Machine-learning estimates, not calculations

Q: What does surrogate HSE06 give for a Fe interstitial next to a Na atom at an interstitial site in zinc-blende GaAs?
A: The binding energy (positive if they attract) (Fe_i(0) + Na_i(+1) → Fe_i–Na_i(+1)) is 0.13 eV.